Wherever a method is named below, the value is a machine-learned estimate of what it would give, not a calculation or measurement. Some random noise has been added.

Checked the ML-estimated r2SCAN relaxed separation work for B-ended aluminium diboride-type ScB2(11-21) covered first with S impurities at 6.0e14 cm⁻² and then with Cd(0001) (remark: not checked against measurements) and got about 0.6 J/m2.
For the work of separation (relaxed separated slabs minus the joined interface, per unit area, with the impurity on its preferred side) of fluorite-type NiSi2(111) coated with Ag(111), with a sheet density of 4.0e14 Mg atoms per cm² at the boundary (remark: not checked against measurements), ML-estimated r2SCAN yields 1.1 J/m².
Method: ML-estimated r2SCAN; property: interface segregation energy; structure: As on a host lattice site at the interface that Ge(110) forms with VNi3 (remark: an idealized interface); value: -1.19 eV.
For the work of separation of the Ni(111)/scheelite-type SrMoO4(001) interface after the addition of an amount of F equivalent to 0.48 ML (remark: not checked against measurements), ML-estimated r2SCAN yields 0.3 J/m².
The predicted work of adhesion (energy per area to part the interface into relaxed surfaces, leaving the impurity where the energy is lower) for Ag(111) bonded to W5Si3-type Mo5Si3(101) with Cl impurities at 1.2e15 cm⁻² in between (remark: this method has passed no lab check, and failed one on pairs that react), using ML-estimated r2SCAN+rVV10, is 1.14 J/m².
For the relaxed work of separation (cost per unit area of detaching the film, with the impurity on the more favourable face) of a layer of Be(0001) on a substrate of KBr(110) (rock salt structure) with a sheet density of 1.2e15 Cl atoms per cm² sandwiched between them (remark: not checked against measurements), ML-estimated r2SCAN yields 0.2 J/m2.
